All results below come from a machine-learned surrogate that estimates what the named method would give; none is a calculation or measurement. Some random noise has been added.

With exchange and correlation described by ML-predicted r2SCAN, the energy of segregation (dopant at the optimal interface site minus dopant in the semiconductor) for one Al atom in an interstitial position located at the Si(001)/amorphous SiO1.22N0.52 boundary (remark: an idealized interface; a learned potential made the glass) is -1.66 eV.
The ML-predicted r2SCAN value of the solute segregation energy (energy with the dopant at its preferred interface site less that with it in the semiconductor) for one vanadium atom in an interstitial position at the plane of contact between K and Si(001) (remark: an idealized interface) is about -1.35 eV.
In the ML-predicted r2SCAN description of a single C interstitial at the plane of contact between RhGe and Si(001) (remark: an idealized interface), the interface segregation energy (lowest-energy interface site minus semiconductor bulk site) is -1.93 eV.
Q: What is the ML-predicted r2SCAN segregation energy for substitutional As on the Si site at the buried interface of Au (fcc)-covered SiGe(001) (remark: an idealized interface)? A: -1.2 eV.
We report the ML-predicted r2SCAN minimum segregation energy (interface minus semiconductor interior, at the most favourable site) for the Hf5Ge3/Si(111) interface with a single Zr interstitial (remark: an idealized interface) as -3.2 eV.
The segregation energy (final minus initial energy as the dopant leaves the semiconductor interior for the best interface site) obtained with ML-predicted r2SCAN for Mg occupying one Si site placed at the TiGe2-on-Si(111) interface (remark: an idealized interface) is about -2.3 eV.
Question: For the Sb-on-Si substitution at the junction of Ru2Si and SiGe(110) (remark: an idealized interface), what is the best-site segregation energy in ML-predicted r2SCAN? Answer: about -1.41 eV.
Within ML-predicted r2SCAN, the segregation energy for an extra vanadium atom between lattice sites located at the Si(110)/W boundary (remark: an idealized interface) comes to -2.0 eV.
Within ML-predicted r2SCAN, the segregation energy (final minus initial energy as the dopant leaves the semiconductor interior for the best interface site) for the B_Si substitutional defect placed at the W (bcc)-on-Si(001) interface (remark: an idealized interface) comes to about -0.6 eV.
In the ML-predicted r2SCAN description of an interface between Pt3Pb (relaxed from COD 1523554) and Si(001) containing the Mn_i defect (remark: an idealized interface), the dopant segregation energy (positive if the dopant prefers the semiconductor interior to every interface site) is about -1.3 eV.
The ML-predicted r2SCAN data give the interfacial segregation energy (energy at the preferred interface site, taking the semiconductor interior as zero) for Zn at an interstitial site at the interface of Ge(111) with an overlayer of BaSi (remark: an idealized interface) as about -2.4 eV.
At the ML-predicted r2SCAN level, the segregation energy per atom (most stable interface position minus a position inside the semiconductor) for CaPb3 (relaxed from COD 5910096) on Si(001) with the Bi-on-Si substitution at the interface (remark: an idealized interface) is -1.7 eV.
